# Estimates from a network trained on simulations for real and hypothetical materials (not calculations)

amorphous Si55Co27Bi18 oxynitride with 36% N by ML-r2SCAN (remark: a learned potential made the glass) => dielectric constant κ (static) 10.8